Values estimated by a neural network for possibly hypothetical materials (not calculations)

ML-r²SCAN+rVV10 run on molybdenum disilicide (110)/1L palladium diselenide junction finished: work of separation without relaxation = 2.1 J m-2
ML-r2SCAN run on lithium aluminium hydride (010) surface (#63), from the bulk band edges finished: valence band maximum below the vacuum level = 6.9 eV
ML-r2SCAN run on AgNi2S3 (#164) finished: modulus of rigidity = 28 GPa
ML-HSE06+D3 run on LiHg2GaO4 (#31) finished: estimated energy band gap = 1.5 eV
ML-r²SCAN+rVV10 with HSE06 band edges run on monoclinic Ni3Sn4(100)/tetragonal Ca4P2O(001) stack (remark: this method failed a lab check) finished: electron Schottky barrier = 0.8 eV
ML-r2SCAN run on Nb3GaSi3Pt2 (#10) finished: Drude plasma energy ħΩ_p = 2.5 eV
ML-HSE06 run on La11Lu5O24 (#5) finished: estimated energy band gap = 4.9 eV
ML-r2SCAN run on Ti3Nb3Zn3Fe2 (R3) finished: Drude plasma energy ħΩ_p = 2.2 eV
ML-r²SCAN+rVV10 run on cubic platinum(111) covered by cubic iron(110) (remark: this method failed a lab check) finished: work of separation = 5.3 J m-2
ML-r2SCAN run on KLa2GdO4I2 (212) surface (#123), from the bulk band edges finished: valence band maximum below the vacuum level = 4.8 eV
ML-r²SCAN+rVV10 run on BaSeF (#64) (remark: without LO-TO splitting) finished: highest Γ-point phonon frequency = 312 cm⁻¹
ML-RPBE run on Nb2CdRu4Pt2O18 (010) surface (#25) finished: DFT-RPBE adsorption energy E_ads of N = 1.7 eV
ML-HSE06 run on La2CuGaSe5 (#36), substitutional Zr on the La site (Zr(La)) (remark: further charges may be stable) finished: donor level (0/+1) above Ev = 1.3 eV
ML-HSE06 with spin-orbit coupling where it matters, over all directions run on Al2In4Si3O15 (#62), carriers: electrons finished: conduction-band effective mass = 0.4 mₑ
ML-r²SCAN+U run on Gd2TaNi4SbO12 (#146) finished: conduction-band effective mass = 2.5 mₑ
ML-r²SCAN with HSE06 band edges run on dizirconium silicide on a 3C-SiC(001) substrate (remark: this method failed a lab check) finished: electron Schottky barrier = 0.5 eV
ML-r2SCAN run on t-hafnia (101) surface, from the bulk band edges finished: valence band maximum below the vacuum level = 7.5 eV
ML-r²SCAN+rVV10 run on film of tungsten(110) on Al-terminated aluminum diboride (0001) (remark: this method failed a lab check) finished: work of separation = 4.5 J m-2
ML-r2SCAN run on V3Zr2Ge4 (P21/c), (30-2) surface finished: γ_surf = 1.9 J m-2
an ML model of a learned potential run on amorphous Ga–As (63 at.% Ga and 37 at.% As) finished: ρ = 4.8 g cm⁻³
ML-r²SCAN+rVV10 run on orthorhombic lanthanum rhodate (001) covered by rhombohedral nickel(II) sulfide (11-20) (remark: this method failed a lab check) finished: work of separation = 1.7 J m-2
ML-r2SCAN run on Y3MgAl2Au2 (#216), neutral Al-site vacancy (V(Al)), Al-rich finished: formation energy = 1.8 eV
ML-r2SCAN run on Zn2PO3N (001) surface (#11) finished: valence band maximum below the vacuum level = 6.6 eV
ML-r2SCAN run on Pr3Ge2S8I (C2/c) finished: optical dielectric constant = 6.1
ML-r²SCAN+rVV10 with HSE06 band edges run on Pnma TiSi(001) on P21/m ZrS3(001) (remark: this method failed a lab check) finished: electron Schottky barrier = 0.2 eV
an ML model of the study of a defect (r²SCAN, against HSE06's band edges) run on molybdenum(VI) oxide (#14), substitutional Sb on the Mo site (Sb(Mo)) (remark: further charges may be stable) finished: defect formation energy at mid-gap under the most favorable growth conditions = 2.0 eV
ML-r2SCAN run on Hf (Im-3m), dilute Mg solute finished: impurity solution energy relative to its pure element = 0.4 eV
ML-r2SCAN run on La3NbAl2SbRh (#216) finished: modulus of rigidity = 32 GPa
ML-r2SCAN run on N in Mo at 450 K finished: segregation free energy at grain boundaries (ΔF_seg) = -2.2 eV
ML-r²SCAN+rVV10 with HSE06 band edges run on cubic sodium oxide (110) grown on cubic rubidium sulfide (111) finished: VBO (Na2O relative to Rb2S) = -0.2 eV
ML-r²SCAN+rVV10 run on MgZnTl2Al2Te2Se6 (#35) finished: compression modulus = 35 GPa
ML-r2SCAN run on Sr3Co6Cu2Ge6Ru6 (#8) finished: resistivity ρ at 300 K = 71 μΩ-cm